Estimates for ideal, clean interfaces

NbN (10-12) (P-6m2)/BaPbO3 (100) (Imma) / surrogate r²SCAN+rVV10 (remark: this method failed a lab check: work of separation) / work of separation 5.33 J/m²
interface between Ta (110) and PbWO4 (101) / surrogate r²SCAN+rVV10 (remark: this method failed a lab check: a work of adhesion's change between two substrates) / work of separation 1.15 J/m²
Pd (110) (Fm-3m)/ScGe (001) (Cmcm) / surrogate r²SCAN+rVV10 / work of separation 3.83 J/m²
Cr (110) (Im-3m)/Ta3B2 (111) (P4/mbm) / surrogate r²SCAN+rVV10 / work of separation 4.48 J/m²
NbN (10-10) (P-6m2)/Hf3Al3C5 (0001) (P6_3/mmc) / surrogate r²SCAN+rVV10 / work of separation 3.51 J/m²
NdHg (110) (Pm-3m)/ZrC (100) (Fm-3m) / surrogate r²SCAN+rVV10 / work of separation 1.88 J/m²
P4/mmm FeNi(001) on P63/m Nb3Te4(10-10) / surrogate r²SCAN+rVV10 / work of separation 1.95 J/m²
interface between Mo (110) and YOF (0001) / surrogate r²SCAN+rVV10 (remark: this method failed a lab check: a work of adhesion's change between two substrates) / work of separation 0.6 J/m²
Ni (100) (Fm-3m)/FeNi3 (100) (Pm-3m) / surrogate r²SCAN+rVV10 / work of separation 5.9 J/m²
Mo (111) (Im-3m)/V2C (010) (Pbcn) / surrogate r²SCAN+rVV10 / work of separation 5.18 J/m²
HgIn (01-12) (R-3m)/HoTe (100) (Fm-3m) / surrogate r²SCAN+rVV10 / work of separation 1.15 J/m²
LaMg (111) (Pm-3m)/Mn2Au (001) (I4/mmm) / surrogate r²SCAN+rVV10 / work of separation 2.36 J/m²
Ir2Si (010) (Pnma)/Ti (10-11) (P6_3/mmc) / surrogate r²SCAN+rVV10 / work of separation 5.57 J/m²
interface between Mo (110) and YPO4 (100) / surrogate r²SCAN+rVV10 (remark: this method failed a lab check: a work of adhesion's change between two substrates) / work of separation 1.08 J/m²
MoSi2 (001) (I4/mmm)/Pr (0001) (P6_3/mmc) / surrogate r²SCAN+rVV10 / work of separation 3.34 J/m²
P4/nmm LaSF(001) on P-4m2 Si3Ge(110) [diamond structure (100)] / surrogate r²SCAN+rVV10 / work of separation 0.99 J/m²
BeO (11-20) (P6_3mc)/NaF (100) (Fm-3m) / surrogate r²SCAN+rVV10 / work of separation 1.04 J/m²
MoO2 (100) (P4_2/mnm)/Ru2Si (010) (Pnma) / surrogate r²SCAN+rVV10 / work of separation 2.04 J/m²
TiTc (110) (Pm-3m)/LaTaO4 (100) (P2_1/c) / surrogate r²SCAN+rVV10 (remark: this method failed a lab check: work of separation) / work of separation 1.54 J/m²
YGe3 (001) (Cmcm)/YN (100) (Fm-3m) / surrogate r²SCAN+rVV10 (remark: this method failed a lab check: work of separation) / work of separation 1.18 J/m²
Sb2Te2Se (0001) (R-3m)/Y6WO12 (10-11) (R-3) / surrogate r²SCAN+rVV10 / work of separation 0.38 J/m²
LaSeF (10-12) (P6_3/mmc)/Sr2Sn (001) (Pnma) / surrogate r²SCAN+rVV10 / work of separation 1.25 J/m²
La2BiO2 (101) (I4/mmm)/CuGaS2 (110) (I-42d) / surrogate r²SCAN+rVV10 (remark: this method failed a lab check: work of separation) / work of separation 0.81 J/m²
Ge (110) (Fd-3m)/Ba2ZrO4 (001) (I4/mmm) / surrogate r²SCAN+rVV10 / work of separation 0.64 J/m²